Read every value below as a machine-learned estimate of what the stated method would give, not as a calculation or measurement. Some random noise has been added.

Going by estimated HSE06, the defect-pair binding energy (all species neutral, positive for attraction) for the nearest-neighbour pair of La at a site normally held by Ge and substitutional Fe on the Ge site in SiGe, ordered as zinc blende (the real alloy is random) should be 1.34 eV.
Within estimated r2SCAN, the minimum segregation energy (interface minus semiconductor interior, at the most favourable site) for substitutional S in the interfacial region of Hf5Ge3 (Mn5Si3 type)/SiGe(110) (remark: an idealized interface) comes to -3.66 eV.
Modelling the 1NN complex of As on the Cu sublattice with S at a site normally held by O in Cu2O with estimated HSE06, one finds that the binding energy (cost of moving the two defects far apart, all species neutral) is 0.65 eV.
Turning to CrB-type YSi(010) covered first with F at a dose of 2.4e14 cm^-2 and then with Sr(001) (remark: not checked against measurements), the estimated r2SCAN work of adhesion (energy per area to part the interface into relaxed surfaces, leaving the impurity where the energy is lower) amounts to 1.11 J/m2.
What does estimated HSE06 give for the cluster binding energy (isolated neutral vacancy and dopants minus the neutral cluster) of the dopant-decorated vacancy N2V in Si (Fd-3m)? 5.2 eV.
At the estimated r2SCAN+rVV10 level, the relaxed separation work (lower of the values for leaving the impurity on the film or on the substrate) for an interface holding 3.4 F atoms per square nanometre between Be(0001) and B-ended aluminium diboride-type NbB2(0001) (remark: this method has passed no lab check, and failed one on pairs that react) is 1.34 J/m2.
For the Ba(110)/β-NaFeO2-type MgSiN2(100) interface with a sheet density of 7.3e14 B atoms per cm² (remark: not checked against measurements), the interfacial work of separation (both surfaces relaxed, impurity retained by the one that binds it more strongly) expected from estimated r2SCAN is about 1.52 J/m2.
For reference, the estimated r2SCAN segregation energy (minimum dopant energy over interface sites minus its energy within the semiconductor) for the GdSi (FeB type)/Si(110) heterointerface hosting Cr at an interstitial site (remark: an idealized interface) is -2.7 eV.
With the estimated HSE06 functional, the pair binding energy (energy of the isolated neutral defects minus that of the neutral pair) for the nearest-neighbour configuration of the Mg_Ce substitutional defect and a vacancy left by a missing O atom in fluorite CeO2 works out to 2.8 eV.
The short answer is that the estimated HSE06 neutral-pair binding energy (positive when the pair is more stable than its separate neutral parts) for one H atom in place of a host Ge atom paired with an interstitial Pt atom at nearest-neighbour distance in Ge is 3.09 eV.
The table lists the estimated HSE06 overall binding energy for a vacant site bordered by three P in substitutional positions in silicon (remark: all defects neutral) as 5.2 eV.
For the Cu(111)/Si-ended X1 oxyorthosilicate-type La2SiO5(010) junction incorporating 3.2e14 C atoms per square centimetre (remark: not checked against measurements), the estimated r2SCAN impurity-modified work of separation is about 0.5 J/m².
For the pair binding energy (neutral charge states, negative if unbound) of F on the O sublattice paired with the Te-on-O substitution at nearest-neighbour distance in BeO (P63mc), estimated HSE06 yields about -0.5 eV.
Estimated r2SCAN predicts the interfacial segregation energy for In at a site normally held by Ge at the V3Ge/Ge(110) interface (remark: an idealized interface) to be about -0.9 eV.
With the estimated r2SCAN functional, the interface segregation energy (lowest-energy interface site minus semiconductor bulk site) for the Cr interstitial located at the Si(111)/Hf3Si2 boundary (remark: an idealized interface) works out to about -2.12 eV.
